Approximate values from a learned model for known or invented materials (not calculations).

ML-r²SCAN run on tetragonal Sn₂AuCo₂PtTi₂ (P-4m2) finished: elastic tensor component C33 = 191 GPa
ML-r²SCAN run on hexagonal CuSrOS (P6₃mc) finished: elastic tensor component C33 = 103 GPa